Approximate values from a learned model for known or invented materials (not simulated directly):

We ran ML-r²SCAN on BaIn4Si5O17 (space group P2_1/m) (remark: without LO-TO splitting) and found that its top optical phonon is 1113 cm-1.
We ran ML-r²SCAN+U on Na3Yb2CrO6 (space group C2/m) (remark: without LO-TO splitting) and found that its top optical phonon is 557 cm-1.
We ran ML-r²SCAN+U on CsCeMnO3 (space group Cmcm) (remark: without LO-TO splitting) and found that its top optical phonon is 588 cm-1.
When AgPmTe2 (space group P-4m2) is calculated with ML-r²SCAN+rVV10 (remark: without LO-TO splitting), the top optical phonon is 143 cm-1.
We ran ML-r²SCAN on Al2Zr5O13 (space group R3) (remark: without LO-TO splitting) and found that its top optical phonon is 801 cm-1.
We ran ML-r²SCAN+rVV10 on nickel nitrate (space group P-1) (remark: without LO-TO splitting) and found that its top optical phonon is 1603 cm-1.
We ran ML-HSE06 on ordered ScGa0.125Al0.875O3 (space group R-3) (remark: without LO-TO splitting) and found that its top optical phonon is 751 cm-1.
We ran ML-PBE0 on Cs2MgTiO4 (space group I-4) (remark: without LO-TO splitting) and found that its top optical phonon is 789 cm-1.